Estimates from a network trained on simulations for possibly hypothetical materials (not calculations)

We ran ML-r2SCANh on Ta<sub>6</sub>SrO<sub>16</sub> in Amm2 and found that its high-frequency dielectric constant is 4.81.
We ran ML-r2SCAN+rVV10 on SiO<sub>2</sub>-GeO<sub>2</sub>-Al<sub>2</sub>O<sub>3</sub>-CaO glass (molar ratio 67.4:15:7:10.7) (remark: a learned potential made the glass) and found that its ρ is 2.64 g cm⁻³.
When the (100) surface of Cs2HgSiTe4 in I-42m is calculated with ML-DFT-r2SCAN, the IP is 5.12 eV.
When Ti3Nb2Mo2 in C2/m is calculated with ML-DFT-r2SCAN, the estimated band gap E<sub>g</sub> is 0.00 eV.
We ran ML-r2SCAN with HSE06 band edges on interstitial oxygen (O<sub>i</sub>) in CdBa<sub>2</sub>O<sub>3</sub> in C2/c (in the growth limit that most favours this defect) (remark: further charges may be stable) and found that its ΔH<sub>f</sub> (E<sub>F</sub> = E<sub>VBM</sub> + E<sub>g</sub>/2) is 1.11 eV.
When NdScO3 in Ibca is calculated with ML-DFT-r2SCAN (remark: without LO-TO splitting), the top zone-centre optical mode is 649 cm-1.
We ran ML-r2SCANh on ZnCdTi2O6 in Pm and found that its estimated band gap E<sub>g</sub> is 3.65 eV.
When Sc<sub>4</sub>BaS<sub>6</sub> in Cmcm is calculated with ML-DFT-r2SCAN, the estimated band gap E<sub>g</sub> is 0.00 eV.
We ran ML-DFT-r2SCAN on the (110) surface plane of Al<sub>4</sub>In<sub>8</sub>SbAs<sub>11</sub> in Pm and found that its IP is 5.21 eV.
We ran ML-r2SCAN with HSE06's shift on ZnO/Ta<sub>2</sub>O<sub>5</sub>-doped TiO<sub>2</sub> glass (9.1 mol% ZnO and 1.5 mol% Ta<sub>2</sub>O<sub>5</sub>) (remark: a learned potential made the glass; this method failed a lab check) and found that its estimated optical gap E<sub>opt</sub> from Tauc extrapolation is 4.01 eV.
When the GaN(000-1)–ReO<sub>3</sub> interface is calculated with ML-DFT-r2SCAN, the areal energy density of the interface is -1.16 J m⁻².
We ran ML-DFT-r2SCAN on the (100) surface plane of CaGeN<sub>2</sub> in I4mm (from the bulk band edges) and found that its IP is 4.82 eV.